Surrogate-model predictions

Au (110) [Fm3̄m]/RuAs₂ (101) [Pnnm] was studied in surrogate r2SCAN+rVV10 (remark: this method failed a lab check: work of separation), where its separation work equals 2 J m⁻².
AlP (110) [F4̄3m]/CaZrO₃ (010) [Pnma] was studied in surrogate r2SCAN+rVV10, where its separation work equals 1.63 J m⁻².